Rough figures, taken from calculations and perturbed at random

Compound & Space group & System & Method & Remark & Result \\
\hline
β-Si3N4 & - & substitutional boron on the silicon sublattice paired with carbon substituting for nitrogen & approximate HSE06 & - & thermodynamic -1/-2 level above the valence band 3.12 eV \\
ZB GaAs & - & In_Ga-Te_As pair & approximate HSE06 & - & binding energy (positive if they attract) (Fermi level at the conduction band's bottom) -0.13 eV \\
w-AlN & - & 1NN complex of a single Zr atom replacing Al with Si substituting for Al & approximate HSE06 & - & +2/+1 thermodynamic level (from VBM) 3.64 eV \\
c-Si & - & P_Si-Si_i pair & approximate HSE06 & P_Si–Si_i(0) has rearranged away from the named sites & binding energy of the neutral pair 1.11 eV \\
wurtzite GaN & - & nearest-neighbor pair of a silicon atom occupying a gallium site and a scandium atom occupying a gallium site & approximate HSE06 & - & binding energy of the +1 complex 0.68 eV \\
Y2O3 & Ia-3 & mobile interstitial Mn [+3], bixbyite, unpaired electrons: 4 & approximate HSE06 & r2SCAN's barrier changed by -0.33 eV from the smaller supercell to the larger, so it may not be converged in the cell's size & kinetic barrier to long-range diffusion (in all three dimensions) 1.08 eV \\
α-SnO & P4/nmm & complex of the Sn vacancy and a H_i interstitial & approximate HSE06 & - & binding energy for all-neutral constituents 2.46 eV \\
3C-SiC & - & O occupying one C site and a single C atom replacing Si on neighbouring sites & approximate HSE06 & - & stabilization energy of the pair in C_Si(0) + O_C(+2) → C_Si–O_C(+2) 1.71 eV \\
polar orthorhombic HfO2 & - & La on Hf's site next to La on Hf's site & approximate HSE06 & the host may rearrange around La_Hf–La_Hf(+2); the host may rearrange around La_Hf–La_Hf(+1) & transition level below conduction band (+2/+1) 5.08 eV \\
α-quartz SiO2 & - & extra, interstitial Li atom beside N in place of one O atom & approximate HSE06 & - & binding energy of the +1 complex 0.1 eV \\
TiSi2 & - & Sn on Ti moving with a neighbouring V_Ti, C54 & approximate r2SCAN & - & kinetic barrier to long-range diffusion (along [1 0 1]) 4.26 eV \\
cubic BN & - & vacant N site paired with an extra H atom between lattice sites at nearest-neighbour distance & approximate HSE06 & the atom fills the vacancy; v_N–H_i can rearrange into a lower defect & ε(+2/+1) above the valence band maximum 3.21 eV \\